At the ML-r²SCAN with HSE06 band edges level, interstitial Na in K4Na8Mg3Al3As9 (space group P21/c) (in the growth that favours it most) (remark: further charges may be stable) shows a formation energy with Fermi level in mid gap of 0.5 eV.

According to ML-r²SCAN with HSE06 band edges, tungsten on the yttrium site in orthorhombic yttrium tungstate (space group #32) (at the allowed chemical potentials that minimize its formation energy) (remark: further charges may be stable) has a formation energy with Fermi level in mid gap of 1.9 eV.

According to ML-r²SCAN+rVV10 with HSE06 band edges, antimony replacing tellurium in orthorhombic tin monotelluride (space group #62) (at the allowed chemical potentials that minimize its formation energy) (remark: further charges may be stable) has a formation energy with Fermi level in mid gap of 0.4 eV.

At the ML model of the study of a defect (r²SCAN, against HSE06's band edges) level, a hydrogen interstitial defect in hexagonal Al5C3N (space group #194) (remark: further charges may be stable) shows a defect's formation energy in mid-gap, under the growth that favours it of 1.2 eV.

According to an ML model of the study of a defect (r²SCAN+rVV10, against HSE06's band edges), C on Se's site in WSe2 (space group P63/mmc) (remark: further charges may be stable) has a defect's formation energy in mid-gap, under the growth that favours it of 2.5 eV.

At the ML model of the study of a defect (r²SCAN+rVV10, against HSE06's band edges) level, palladium replacing arsenic in triclinic diarsenic trisulfide (space group #2) (remark: further charges may be stable) shows a defect's formation energy in mid-gap, under the growth that favours it of 1.5 eV.

At the ML model of the study of a defect (r²SCAN, against HSE06's band edges) level, a rhodium interstitial defect in triclinic C10H17ON (space group #1) (remark: further charges may be stable) shows a defect's formation energy in mid-gap, under the growth that favours it of 4.1 eV.

According to ML-r²SCAN with HSE06 band edges, an oxygen vacancy in orthorhombic Ba2InCoO5 (space group #74) (at the allowed chemical potentials that minimize its formation energy) (remark: further charges may be stable) has a formation energy with Fermi level in mid gap of 0.4 eV.

At the ML-r²SCAN with HSE06 band edges level, a nitrogen vacancy in cubic Al4AsN3 (space group #215) (at the allowed chemical potentials that minimize its formation energy) (remark: further charges may be stable) shows a formation energy with Fermi level in mid gap of 1.1 eV.

At the ML-r²SCAN with HSE06 band edges level, chlorine replacing oxygen in monoclinic Hf3SnO8 (space group #3) (at the allowed chemical potentials that minimize its formation energy) (remark: further charges may be stable) shows a formation energy with Fermi level in mid gap of 1.7 eV.

According to ML-r²SCAN with HSE06 band edges, the uranium self-interstitial in triclinic NaLi9U3N12 (space group #2) (at the allowed chemical potentials that minimize its formation energy) (remark: further charges may be stable) has a formation energy with Fermi level in mid gap of 4.2 eV.

According to ML-r²SCAN with HSE06 band edges, chlorine replacing oxygen in carlfriesite (CaTe3O8) (at the allowed chemical potentials that minimize its formation energy) (remark: further charges may be stable) has a formation energy with Fermi level in mid gap of 1.9 eV.

According to ML-r²SCAN with HSE06 band edges, nitrogen replacing oxygen in triclinic MgMoO4·H2O (space group #2) (at the allowed chemical potentials that minimize its formation energy) (remark: further charges may be stable) has a formation energy with Fermi level in mid gap of 3.6 eV.

According to an ML model of the study of a defect (r²SCAN, against HSE06's band edges), Mn on Al's site in Al2O3 (space group R-3c) (remark: further charges may be stable) has a defect's formation energy in mid-gap, under the growth that favours it of 0.6 eV.

According to ML-r²SCAN with HSE06 band edges, antimony replacing tellurium in monoclinic LaCuTeS (space group #14) (at the allowed chemical potentials that minimize its formation energy) (remark: further charges may be stable) has a formation energy with Fermi level in mid gap of 0.8 eV.

According to ML-r²SCAN with HSE06 band edges, a niobium vacancy in monoclinic LaTiNbO6 (space group #5) (at the allowed chemical potentials that minimize its formation energy) (remark: further charges may be stable) has a formation energy with Fermi level in mid gap of 4.4 eV.

At the ML-r²SCAN+rVV10 with HSE06 band edges level, lithium replacing zinc in monoclinic ordered Cd0.5Zn0.5Te (space group #8) (at the allowed chemical potentials that minimize its formation energy) (remark: further charges may be stable) shows a formation energy with Fermi level in mid gap of -0.1 eV.

At the ML-r²SCAN with HSE06 band edges level, Cl on O's site in Ba2ZrTiO6 (space group Fm-3m) (in the growth that favours it most) (remark: further charges may be stable) shows a formation energy with Fermi level in mid gap of 0.8 eV.

According to ML-r²SCAN with HSE06 band edges, a lithium vacancy in hexagonal LiNO2 (space group #194) (at the allowed chemical potentials that minimize its formation energy) (remark: further charges may be stable) has a formation energy with Fermi level in mid gap of 0.7 eV.

At the ML-r²SCAN+rVV10 with HSE06 band edges level, a hydrogen interstitial defect in orthorhombic ZnGaAs3 (space group #34) (at the allowed chemical potentials that minimize its formation energy) (remark: further charges may be stable) shows a formation energy with Fermi level in mid gap of 1.7 eV.

According to an ML model of the study of a defect (r²SCAN+rVV10, against HSE06's band edges, with one trapped carrier's self-interaction removed), a copper interstitial defect in monoclinic AgMg2InSe4 (space group #8) (remark: further charges may be stable) has a defect's formation energy in mid-gap, under the growth that favours it of 0.8 eV.

According to ML-r²SCAN with HSE06 band edges, sulfur replacing phosphorus in tetragonal LiBeP (space group #129) (at the allowed chemical potentials that minimize its formation energy) (remark: further charges may be stable) has a formation energy with Fermi level in mid gap of 0.9 eV.

According to ML-r²SCAN with HSE06 band edges, copper replacing francium in triclinic Fr10Sr5Ta6P4O35 (space group #1) (at the allowed chemical potentials that minimize its formation energy) (remark: further charges may be stable) has a formation energy with Fermi level in mid gap of 1.3 eV.

At the ML-r²SCAN with HSE06 band edges level, the magnesium self-interstitial in trigonal MgSr4O5 (space group #156) (at the allowed chemical potentials that minimize its formation energy) (remark: further charges may be stable) shows a formation energy with Fermi level in mid gap of -0.1 eV.

According to ML-r²SCAN with HSE06 band edges, a cobalt interstitial defect in triclinic Bi3SbO7 (space group #2) (at the allowed chemical potentials that minimize its formation energy) (remark: further charges may be stable) has a formation energy with Fermi level in mid gap of 1.5 eV.

According to ML-r²SCAN with HSE06 band edges, H on Ag's site in AgVO3·H2O (space group Pnma) (in the growth that favours it most) (remark: further charges may be stable) has a formation energy with Fermi level in mid gap of 0.5 eV.

According to ML-r²SCAN with HSE06 band edges, vanadium replacing aluminum in topaz-type Al2GeO4F2 (at the allowed chemical potentials that minimize its formation energy) (remark: further charges may be stable) has a formation energy with Fermi level in mid gap of 0.5 eV.

At the ML-r²SCAN+rVV10 with HSE06 band edges level, B on Li's site in Li5NbO5 (space group C2/c) (in the growth that favours it most) (remark: further charges may be stable) shows a formation energy with Fermi level in mid gap of -0.6 eV.

At the ML-r²SCAN+rVV10 with HSE06 band edges level, fluorine replacing sulfur in rhombohedral Ba2ZrS4 (space group #148) (at the allowed chemical potentials that minimize its formation energy) (remark: further charges may be stable) shows a formation energy with Fermi level in mid gap of 0.1 eV.

At the ML-r²SCAN+rVV10 with HSE06 band edges level, the selenium self-interstitial in monoclinic AgBi2Se3Cl (space group #11) (at the allowed chemical potentials that minimize its formation energy) (remark: further charges may be stable) shows a formation energy with Fermi level in mid gap of 1.4 eV.

According to ML-r²SCAN with HSE06 band edges, lithium replacing zinc in tetragonal ordered ZnSn0.5Si0.5P2 (space group #82) (at the allowed chemical potentials that minimize its formation energy) (remark: further charges may be stable) has a formation energy with Fermi level in mid gap of 0.3 eV.

At the ML model of the study of a defect (r²SCAN+rVV10, against HSE06's band edges) level, fluorine replacing tellurium in tetragonal HgBeTe2 (space group #122) (remark: further charges may be stable) shows a defect's formation energy in mid-gap, under the growth that favours it of 1.9 eV.